Formula, Symmetry, Method, Resistivity–mean free path product along the worst axis [×10⁻¹⁶ Ω m²]
Y2Pt9Au, P4/mmm, ML-r2SCAN, 18.8
GeFe2Ni3, P6/mmm, ML-r2SCAN, 14.4
CrMnTi, P3m1, ML-r2SCAN, 19.1
MgPd5Au2, I4/mmm, ML-r2SCAN, 12.0
CaZr3O, Cmcm, ML-r2SCAN, 45.1
Ca8AgMg2, C2/m, ML-r2SCAN, 21.3
Al4NiRh5, P4/mmm, ML-r2SCAN, 39.1
Na3LiIr3WO12, P1, ML-r2SCAN, 156
ScPtIn5, P4/mmm, ML-r2SCAN, 22.9
La6Ge3TeSe2, C2/m, ML-r2SCAN+rVV10, 195
SrPtGa6, Cm, ML-r2SCAN, 25.0
Zn3Ga4, C2/m, ML-r2SCAN, 11.7
InZn4Pt3, P4/mbm, ML-r2SCAN, 15.1
Sc2NiSi3, Amm2, ML-r2SCAN, 24.8
Th3SiC, Cmcm, ML-r2SCAN, 34.4
Ca4Mg12Al4Zn3, P-3m1, ML-r2SCAN, 26.6